Machine-learning estimates, not calculations

Q: What does surrogate r2SCAN+rVV10 give for AlB2-type ThNi2(0001) on cubic YPt3(110)?
A: The separation work is 4.5 J/m².

Task: estimate the surrogate r2SCAN+rVV10 result for monoclinic Y2SiO5(11-1) on tetragonal LaCuOSe(101).
Answer: separation work 1.3 J/m²

Task: estimate the surrogate r2SCAN+rVV10 result for orthorhombic InI(010) on trirutile Bi2MgO6(110).
Answer: separation work 1.8 J/m²

Q: What does surrogate r2SCAN+rVV10 give for Immm LiC(101) on P-4m2 AlInP2(100) [zincblende (110)]?
A: The separation work is 0.7 J/m².

Task: estimate the surrogate r2SCAN+rVV10 result for I4/mcm Ir3Si(001) on Cmc21 Bi2SiO5(100) (remark: this method failed a lab check: work of separation).
Answer: separation work 2.9 J/m²

Q: What does surrogate r2SCAN+rVV10 give for Ti-ended Ti3SiC2(0001) covered by Ag(111) (remark: this method has passed no lab check, and failed one on pairs that react)?
A: The ideal work of separation (W_sep) is 3.3 J/m².

Q: What does surrogate r2SCAN+rVV10 give for monoclinic NbSb2(001) on fcc Au(111)?
A: The separation work is 2.4 J/m².

Task: estimate the surrogate r2SCAN+rVV10 result for hexagonal MgB2(10-10) on tetragonal ZnF2(100) (remark: this method failed a lab check: work of separation).
Answer: separation work 1.8 J/m²